Machine-learning estimates, not calculations

According to surrogate HSE06, a complex of one H atom in an interstitial position and a single As atom replacing C at nearest-neighbour separation in 4H-SiC has a binding energy for E_F pinned at the valence band's top of -0.35 eV. According to ML-estimated HSE06, the 1NN complex of one Se atom in place of a host O atom with substitutional Hf on the O site in baddeleyite-type HfO2 has a defect-pair binding energy for Hf_O(+4) + Se_O(0) → Hf_O–Se_O(+4) of 1.28 eV. At the ML-estimated HSE06 level, interstitial Zr diffusion in Si (Fd-3m) (diamond-cubic, charge +2) shows a long-range migration barrier of 1.97 eV. At the ML-predicted HSE06 level, Sr at an Al site beside N in place of one O atom in θ-Al2O3 shows a binding energy (positive if they attract) (Fermi level at the conduction band's bottom) of -1.01 eV.